Approximate values from a learned model for materials that may not exist (not simulated directly)

Q: What does ML-r2SCAN+rVV10 give for amorphous Al48Te33Y19 oxide (remark: a learned potential made the glass)?
A: The density is 4.55 g/cm³.

Task: estimate the ML-r2SCAN+rVV10 result for amorphous Zn55Ir45 oxynitride with 50% N (remark: a learned potential made the glass).
Answer: density 8.18 g/cm³